These calculated values have been blurred a little, so none is exact

| Crystal | System | Functional | Remark | Ε(0/-1) above the valence band maximum [eV] |
|---|---|---|---|---|
| monoclinic HfO2 | Ca on the Hf sublattice adjacent to the Ca-on-Hf substitution | approximate HSE06 | the host may rearrange around Ca_Hf–Ca_Hf(0); the host may rearrange around Ca_Hf–Ca_Hf(-1) | 0.46 |